Estimates for ideal, clean interfaces

According to estimated r²SCAN+rVV10, Pnma GeSe(100) on R-3m Bi2Te3(0001) has a work of separation of 0.3 J/m².
At the estimated r²SCAN+rVV10 level, P63/mmc TaS2(0001) on R-3m KYS2(10-14) (remark: this method failed a lab check: work of separation) shows a work of separation of 0.5 J/m².
At the estimated r²SCAN+rVV10 level, K2PdCl4 (100) covered by Ta5Ge3 (110) (remark: this method failed a lab check: work of separation) shows a work of separation of 1.3 J/m².
According to estimated r²SCAN+rVV10, the Sc (0001)/monoclinic tungsten trioxide-structured WO3 (001) interface (remark: this method failed a lab check: a work of adhesion's change between two substrates) has a work of separation of 4 J/m².
At the estimated r²SCAN+rVV10 level, Pm-3m YAg(110) on P2/c Lu2WO6(100) (remark: this method failed a lab check: work of separation) shows a work of separation of 1.8 J/m².
At the estimated r²SCAN+rVV10 level, GeF2 (101) covered by HfW2 (111) (remark: this method failed a lab check: work of separation) shows a work of separation of 2.7 J/m².
At the estimated r²SCAN+rVV10 level, Na3OCl (100) covered by HfC (100) (remark: this method failed a lab check: work of separation) shows a work of separation of 1.9 J/m².
At the estimated r²SCAN+rVV10 level, Lu (10-11) covered by WTe2 (001) shows a work of separation of 2 J/m².
At the estimated r²SCAN+rVV10 level, Fd-3m Si(111) on I4/mmm Sr4P2O(110) shows a work of separation of 1.3 J/m².
According to estimated r²SCAN+rVV10, Li3Sb (110) covered by Nb4AlC3 (0001) (remark: this method failed a lab check: work of separation) has a work of separation of 2.2 J/m².
According to estimated r²SCAN+rVV10, the Al3Sc (111)/B-terminated aluminium diboride-structured YB2 (0001) interface (remark: this method has passed no lab check, and failed one on pairs that react) has a work of separation of 4.3 J/m².
According to estimated r²SCAN+rVV10, P63/mmc Ti3AlC2(0001) on Fd-3m LuIr2(100) has a work of separation of 4.7 J/m².